Machine-learning estimates for real and hypothetical materials

[ML-r2SCAN+rVV10] orthorhombic CsMnCl3 (No. 62), (101)-oriented surface: ionization potential = 5.7 eV
[ML-r2SCAN+rVV10 with HSE06 band edges] P63/mmc Zr(0001) on P42/mnm TiO2(100) (remark: this method failed a lab check): ΦBn = 0.4 eV
[ML-DFT (r2SCAN)] triclinic In3BiTe4S2 (No. 2): enthalpy of formation = -0.5 eV per atom
[ML-r2SCAN with HSE06 band edges] Mn2ZnGeS4 (I-4), Mn vacancy (remark: further charges may be stable): (0/-1) defect level above the top of the valence band = 0.6 eV
[ML-r2SCAN+rVV10 with HSE06 band edges] ScRh3 (110) contact on cubic LaAlO3 (110) (remark: this method failed a lab check): ΦBn = 1.3 eV
[ML-r2SCAN+rVV10] GaIrSe3 (P2/m): predicted band-gap energy = 0.8 eV
[ML-hybrid DFT (HSE06)] rhombohedral MgHfO3 (No. 160), native O interstitial (remark: further charges may be stable): (+1/0) defect level above the top of the valence band = 0.9 eV
[ML-hybrid DFT (HSE06)] tetragonal CsMgBi (No. 129), Cr incorporated on the Cs sublattice (remark: further charges may be stable): (0/-1) defect level above the top of the valence band = 0.8 eV
[ML-DFT (r2SCAN)] tetragonal Si3O4 (No. 135), (100)-oriented surface, from the bulk band edges: ionization potential = 6.0 eV
[ML-r2SCAN with HSE06 band edges] LaS on InAlAs2(001) (remark: this method failed a lab check): ΦBn = 0.6 eV
[ML-r2SCAN with HSE06's shift] amorphous 64TiO2·36ZnO (remark: a learned potential made the glass; this method failed a lab check): predicted Tauc gap = 4.0 eV
[ML-r2SCAN+rVV10] 1L PtTe2 contacted by NiSi2 (110): energy per unit area to separate the interface into unrelaxed slabs = 0.6 J/m^2
[ML-HSE06 + spin-orbit coupling] In0.5Al0.5P/GaAs0.8125P0.1875 on In0.25Ga0.75P(110) (remark: this method failed a lab check): conduction band lineup (second layer measured from the first layer) = 0.3 eV
[ML-DFT (r2SCAN)] rhombohedral ordered Sn0.875Ge0.125Se2 (No. 166) (remark: without LO-TO splitting): maximum zone-center phonon frequency (no LO-TO splitting) = 249 cm-1
[ML-r2SCAN+rVV10 with HSE06 band edges] VNi3 (001) contact on NdScO3 (001) (remark: this method failed a lab check; 4f levels left out): ΦBn = 2.1 eV
[ML-r2SCAN+rVV10] P63/mmc CrSb(10-11) on I-42d CuAlS2(101) (remark: this method failed a lab check): work of separation W_sep = 1.3 J/m^2
[ML-r2SCAN+rVV10] HfNCl (2L) (remark: this method failed a lab check): ideal work of separation = 0.25 J/m^2
[ML-DFT (r2SCAN)] tetragonal Sr2CaHfZr2Ga6Au6 (No. 129): shear modulus μ = 33 GPa
[ML-r2SCAN on a learned potential's paths] Os3Si7 (Im-3m), Os migration by the interstitial mechanism, path: the easiest: activation barrier for hopping = 1.5 eV
[ML-DFT (r2SCAN)] a-Nb42Hf5Se53 (remark: a learned potential made the glass): static relative permittivity = 18
[ML-r2SCAN+rVV10] triclinic DyLu2S3Br3 (No. 1): average electron effective mass = 1.1 m_0
[ML-HSE06 with spin-orbit coupling where it matters] K4La3AgHg2Ge2O13 (R3): average electron effective mass = 0.6 m_0
[ML-r2SCAN+rVV10] rhombohedral Pd3Bi8 (No. 148), (0001)-oriented surface: workfunction = 4.2 eV
[ML-DFT (r2SCAN)] MnFe2SnC (C2/m), (31-1) surface: workfunction = 4.4 eV